# Learned estimates of DFT results (not simulated directly)

ML-r²SCAN+rVV10 run on amorphous 80.7B2O3·16.5TiO2·2.8La2O3 (remark: a learned potential made the glass) finished: Young modulus = 38.9 GPa
ML-r2SCAN run on amorphous 93GeO2·7Al2O3 (remark: a learned potential made the glass) finished: low-frequency dielectric constant = 5.92